Surrogate-model predictions

According to ML-estimated r2SCAN+rVV10, hexagonal YSi2(10-10)/monoclinic PaOBr3(10-1) (remark: this method failed a lab check: work of separation) has a work of separation per unit area of 0.31 J/m2.
According to ML-estimated r2SCAN+rVV10, rhombohedral Ti2O3(11-20)/hexagonal Ti(10-11) has a work of separation per unit area of 3.59 J/m2.